Q: What does ML-r²SCAN give for monoclinic Ni$_{6}$Ir$_{2}$Zn [C2/m]?
A: The ρλ is 10.5 ×10⁻¹⁶ Ω m².